Approximate values: calculated results with some random noise added.

[approximate r2SCAN meta-GGA] The barrier to long-range migration in three dimensions for vacancy-mediated F diffusion on the O sublattice in TiO2 (I41/amd, anatase, q=+3) (remark: The guest and the vacancy have formal charges of one sign, so they may repel, and be kept together only by the definition; The lowest form's or the saddle's largest moves, in the smaller cell and then in HSE06, add up to over 0.8 Å, so HSE06's value is less sure) is about 1.39 eV.
For the interface of GaAs0.0625Sb0.9375 with indium arsenide (substrate: GaAs0.0625Sb0.9375(001)), the VBO (GaAs0.0625Sb0.9375 − InAs) at the approximate HSE06+SOC level of theory is about 0.43 eV.
What does approximate r2SCAN with HSE06 band edges give for the hole Schottky barrier of the calcium monosilicide/zinc selenide (001) metal-semiconductor junction (remark: this method failed a lab check: a barrier's change between two contacts on one III–V crystal; this method failed a lab check: a barrier's change between two nitrides or other such compounds on Si or Ge)? about 1.28 eV.
Entry for He migration by the interstitial mechanism in GeO2 (P42/mnm, rutile, charge 0): approximate r2SCAN meta-GGA migration barrier Em in the [0 0 1] direction = about 0.5 eV.
Next is the Ge_Ga-Ti_Ga associate in beta-Ga2O3 (C2/m), where approximate r2SCAN meta-GGA puts the complex binding energy for Ge_Ga• + Ti_Ga× ⇌ (Ge_Ga-Ti_Ga)• (positive means attraction) at -0.1 eV.
Going by approximate r2SCAN+rVV10 with HSE06 band edges, the electron Schottky barrier for tungsten trioxide (010) covered by cobalt(0001) should be about -0.17 eV.
The approximate HSE06+SOC data give the VBO (Al0.1875Ga0.8125As − Al0.875Ga0.125As0.8125Sb0.1875) for the interface of Al0.1875Ga0.8125As with Al0.875Ga0.125As0.8125Sb0.1875 (substrate: GaAs(001)) as about -0.03 eV.
